At the ML-DFT (r2SCAN) level, Sr3Fe2Th4 (P21/m) shows an estimated electronic band gap of 0.00 eV. At the ML-r2SCAN+rVV10 level, C<sub>13</sub>H<sub>14</sub>BW<sub>3</sub>S (No. 1) shows a hole effective mass of 7.8 m_0. According to ML-r2SCAN with HSE06 band edges, Fe on Y's site in YCo2ScO6 (P31m) (in the growth that favours it most) (remark: further charges may be stable) has a ΔH<sub>f</sub> (E<sub>F</sub> = E<sub>VBM</sub> + E<sub>g</sub>/2) of 1.44 eV. According to ML-r2SCAN+rVV10, a (11-20) slab of ZnCaSe<sub>2</sub> (No. 160) (from the bulk band edges) has a VBM depth below vacuum of 5.02 eV. At the ML model of the study of adsorption in HSE06+D4 (starting from r2SCAN's structures) level, a (151) slab of Bi<sub>4</sub>Ag<sub>4</sub>YCa (No. 63) shows an adsorption energy of sulfur from HSE06 with the D4 dispersion correction of -1.29 eV. According to ML-r2SCAN+rVV10, non-crystalline Sb<sub>0.45</sub>Se<sub>0.37</sub>Ba<sub>0.18</sub> (remark: a learned potential made the glass) has an energy of formation from the elements of -0.60 eV atom⁻¹. At the ML-DFT (r2SCAN) level, a-Fe<sub>0.73</sub>Zr<sub>0.11</sub>B<sub>0.09</sub>W<sub>0.07</sub> (remark: a learned potential made the glass) shows an energy of formation from the elements of 0.11 eV atom⁻¹. According to ML-r2SCAN+U+rVV10, Fe<sub>2</sub>Bi<sub>3</sub>SbO<sub>10</sub> (No. 4) has a formation energy per atom of -1.57 eV atom⁻¹. At the ML-r2SCAN+rVV10 level, Pd3Fe4 (R-3m) shows a K<sub>0</sub> of 179 GPa. According to ML-DFT (r2SCAN), non-crystalline Al<sub>0.73</sub>Ti<sub>0.14</sub>Si<sub>0.13</sub>O<sub>1.64</sub> (remark: a learned potential made the glass) has an estimated E<sub>g</sub> (with band tails) of 3.18 eV. According to ML-DFT (r2SCAN), a (0001) slab of AlAcO<sub>3</sub> (No. 167) has a VBM depth below vacuum of 5.74 eV. According to ML-r2SCAN with hybrid band edges, a-Sc<sub>0.9</sub>Sn<sub>0.1</sub>O<sub>1.55</sub> deposited on GaN (remark: a learned potential made the glass; this method failed a lab check) has a barrier height for electrons going from GaN to Sc<sub>0.9</sub>Sn<sub>0.1</sub>O<sub>1.55</sub> of 1.30 eV. According to ML-DFT (r2SCAN), Sc<sub>2</sub>Y<sub>3</sub>SeO<sub>6</sub> (No. 8) has a hole effective mass of 2.19 m_0. At the ML-HSE06 + spin-orbit coupling level, the GaAs<sub>1−x</sub>P<sub>x</sub> (x = 0.8125)/In<sub>x</sub>Ga<sub>1−x</sub>As (x = 0.125) heterojunction, coherently strained to (001)-oriented GaAs (remark: this method failed a lab check) shows a barrier height for electrons going from GaAs<sub>0.1875</sub>P<sub>0.8125</sub> to In<sub>0.125</sub>Ga<sub>0.875</sub>As of -0.26 eV. According to ML-hybrid DFT (HSE06), MgSr<sub>3</sub>B<sub>7</sub>O<sub>6</sub>F<sub>17</sub> (No. 2) has an estimated electronic band gap of 9.00 eV. At the ML-r2SCAN+rVV10 with HSE06 band edges level, the interface between Pd(111) and LaGaO<sub>3</sub>(100) shows an electron Schottky barrier of 2.61 eV. According to ML-DFT (r2SCAN), PdGe on H-terminated diamond(001) has an interfacial energy of 1.30 J/m^2. According to ML-DFT (r2SCAN), the interface between V<sub>3</sub>Ti and a-HfO<sub>2</sub> (remark: a learned potential made the glass; this method failed a lab check) has a WF_eff of 3.67 eV. According to ML-DFT (r2SCAN), Ga<sub>8</sub>Sr<sub>8</sub>Sb<sub>7</sub>AsO<sub>40</sub> (No. 2) has a conduction-band effective mass of 0.40 m_0. According to ML-DFT (r2SCAN), Ir<sub>3</sub>Mn (No. 12) has a K<sub>0</sub> of 285 GPa. At the ML-DFT (r2SCAN) level, La<sub>3</sub>TlO<sub>6</sub> (No. 148) shows a shear modulus of 37.8 GPa. According to ML-r2SCAN+rVV10, orthorhombic V<sub>6</sub>Si<sub>5</sub>(110) on top of rhombohedral RbNdO<sub>2</sub>(10-14) (remark: this method failed a lab check) has a work of interfacial separation of 1.21 J/m^2. According to ML-DFT (r2SCAN), the (111) surface of Sc2YTaOs4 (P4/mmm) has a work function of 3.75 eV. According to ML-r2SCAN+rVV10, non-crystalline S<sub>0.34</sub>Te<sub>0.27</sub>Se<sub>0.2</sub>As<sub>0.19</sub> (remark: a learned potential made the glass) has a mass per unit volume of 4.19 g/cm^3.